crystal, symmetry, theory, ε_2^inter(1.25 eV)
TcPdAl2, P4/mmm, ML-r²SCAN, 15.3